About these data: all values are estimated by a machine-learned model of the named method and are neither calculated nor measured. Some random noise has been added.

Here the minimum segregation energy (interface minus semiconductor interior, at the most favourable site) for an extra Cr atom between lattice sites at the boundary between Si(001) and a film of TaGe2 (CrSi2 type) (remark: an idealized interface) is given by ML-estimated r2SCAN as -1.9 eV.
The best-site segregation energy (interface minus semiconductor interior) obtained with ML-estimated r2SCAN for Be occupying one Si site at the interface between amorphous In0.9P0.1O1.6 and Si(001) (remark: an idealized interface; a learned potential made the glass) is -2.3 eV.
If you need the segregation energy (negative when the best interface site is more stable than a site inside the semiconductor) for the C_i defect at the boundary between Si(001) and a film of HfNi2Si2 (remark: an idealized interface), ML-estimated r2SCAN gives -2.67 eV.
For an interstitial Li atom at the interface that Si(110) forms with RhSi (FeSi type) (remark: an idealized interface), the dopant segregation energy (positive if the dopant prefers the semiconductor interior to every interface site) at the ML-estimated r2SCAN level of theory is -0.9 eV.
ML-estimated r2SCAN puts the bulk-to-interface segregation energy for a single C atom replacing Si at the interface of NiGe (MnP type) on Si(110) (remark: an idealized interface) at about -0.7 eV.
[ML-estimated r2SCAN] The dopant segregation energy (positive if the dopant prefers the semiconductor interior to every interface site) for substitutional As in the interfacial region of Nb3Ga (relaxed from COD 1522559)/Si(111) (remark: an idealized interface) is -1.0 eV.
Going by ML-estimated r2SCAN, the interface segregation energy (lowest-energy interface site minus semiconductor bulk site) for the Pd interstitial at the plane of contact between ZrGe2 (C49) and SiGe(001) (remark: an idealized interface) should be -1.41 eV.
Here the interfacial segregation energy for substitutional N at the interface of Ge(001) with an overlayer of ZrGe (FeB type) (remark: an idealized interface) is given by ML-estimated r2SCAN as about -3.3 eV.
In the ML-estimated r2SCAN description of the ScNi5/SiGe(110) heterointerface hosting the Be_Si substitutional defect (remark: an idealized interface), the solute segregation energy (energy with the dopant at its preferred interface site less that with it in the semiconductor) is -0.96 eV.
Evaluating the segregation energy (energy change on moving the dopant from inside the semiconductor to its most stable interface site) for Sb occupying one Si site at the buried interface of TiIr3-covered Si(001) (remark: an idealized interface) with ML-estimated r2SCAN gives about -0.9 eV.
Question: For an extra vanadium atom between lattice sites placed at the Pb (fcc)-on-Si(001) interface (remark: an idealized interface), what is the best-site segregation energy in ML-estimated r2SCAN? Answer: -0.7 eV.
ML-estimated r2SCAN | interstitial W at the interface between TaRh3 and Si(110) (remark: an idealized interface) | best-site segregation energy (interface minus semiconductor interior) | -2.10 eV
The ML-estimated r2SCAN number for the interfacial segregation energy of Mg substituting for Ge at the Ge(001) face beneath a layer of Eu (bcc) (remark: an idealized interface) is -1.83 eV.
Entry for the Mn_i defect in the interfacial region of LaC2 (relaxed from COD 4124622)/Si(001) (remark: an idealized interface): ML-estimated r2SCAN segregation energy (best interface site versus semiconductor bulk, negative values favour pile-up) = -1.7 eV.
System: a single O interstitial at the interface of amorphous Al2Mg2O5 on Si(001) (remark: an idealized interface; a learned potential made the glass); functional: ML-estimated r2SCAN; dopant segregation energy: -1.2 eV.
In the ML-estimated r2SCAN description of substitutional Si placed at the RhSi-on-Ge(110) interface (remark: an idealized interface), the segregation energy (negative when the best interface site is more stable than a site inside the semiconductor) is about -0.49 eV.
Question: For the Nb_i defect at an interface site in the HfSi/SiGe(110) stack (remark: an idealized interface), what is the segregation energy per atom (most stable interface position minus a position inside the semiconductor) in ML-estimated r2SCAN? Answer: about -2.5 eV.
For the segregation energy (best interface site versus semiconductor bulk, negative values favour pile-up) for Sn substituting for Ge sitting between the Ti film and the Ge(001) surface (remark: an idealized interface), the ML-estimated r2SCAN value is about -0.37 eV.
